Approximate values from a learned model

When Ti8Pt3Ag (P4/mmm) is calculated with ML-HSE, the estimated band gap is 0.0 eV. We ran ML-HSEsol on KAg15Al16Te8S24 (P1) and found that its estimated band gap is 2.6 eV. We ran ML-HSE on MnBi2S4 (Cmmm) and found that its estimated band gap is 1.0 eV. When Rb2WO2F4 (Cm) is calculated with ML-HSE, the estimated band gap is 5.8 eV. When Ge2TeSe (Pmc21) is calculated with ML-GW (G0W0 from r²SCAN), the estimated band gap is 0.7 eV. When La3AgO (Cmcm) is calculated with ML-HSE, the estimated band gap is 0.0 eV. We ran ML-HSE on MgCo2Ti9I6 (Pmm2) and found that its estimated band gap is 0.0 eV. We ran ML-HSE on RbNaCdO2 (C2/m) and found that its estimated band gap is 2.3 eV. We ran ML-HSE on C18H14FPO2 (P-1) and found that its estimated band gap is 4.1 eV. We ran ML-HSE on Ba4Pa2Nb4O19 (C2/c) and found that its estimated band gap is 4.6 eV. When Rb2SrF6 (R-3) is calculated with ML-HSE, the estimated band gap is 3.9 eV. When SrAgAuO4 (C2/c) is calculated with ML-HSE, the estimated band gap is 2.2 eV. We ran ML-HSE on C5H12ClN (P2_1/c) and found that its estimated band gap is 6.8 eV. We ran ML-G0W0 with spin-orbit coupling on Ba6Fe2Bi4O15 (P2/c) and found that its estimated band gap is 2.7 eV. When CaZn2F6 (C2/m) is calculated with ML-HSE, the estimated band gap is 7.0 eV. When Mg3Ga9As11 (R3m) is calculated with ML-G0W0 with spin-orbit coupling, the estimated band gap is 1.1 eV. We ran ML-HSE on Sr6Ag5RhF24 (P-1) and found that its estimated band gap is 0.9 eV. When CaSc2ZrSe6 (R3) is calculated with ML-HSE, the estimated band gap is 2.0 eV. When Ag8FeS8 (Fm-3m) is calculated with ML-HSE, the estimated band gap is 0.0 eV. We ran ML-DD-RSH-CAM with spin-orbit coupling on FrBa2GeO4F (I4/mcm) and found that its estimated band gap is 7.3 eV. We ran ML-HSE on C32H34Cl4O6W2 (P-1) and found that its estimated band gap is 2.7 eV. When MgAl2CN4 (I-42m) is calculated with ML-DD-r²SCANH, the estimated band gap is 5.5 eV. When ordered Sn0.9375Ge0.0625H4 (P1) is calculated with ML-HSE, the estimated band gap is 5.4 eV. We ran ML-HSE on Sr4BeGa7O3(BO3)8F (R3) and found that its estimated band gap is 5.9 eV. We ran an ML model of an optimally tuned hybrid with spin-orbit coupling on SrMg3Cd4Zn8Se16 (P-4m2) and found that its estimated band gap is 2.7 eV. We ran ML-HSE on Co3SiPt2Se4S8 (Pm) and found that its estimated band gap is 0.0 eV. We ran ML-HSEsol on Y2BiGaO7 (Imma) and found that its estimated band gap is 2.5 eV. We ran ML-HSE on ZnCdCu2GeSe5 (P-1) and found that its estimated band gap is 1.1 eV. When Sr14Y2MnSe11S7 (P-1) is calculated with ML-HSE, the estimated band gap is 2.9 eV. When KLi2LaBr6 (R3) is calculated with ML-HSE, the estimated band gap is 5.6 eV. We ran ML-HSE on KInCl3 (P-31m) and found that its estimated band gap is 3.9 eV. We ran ML-HSE on ordered AlSe0.5S0.5 (P3m1) and found that its estimated band gap is 1.9 eV.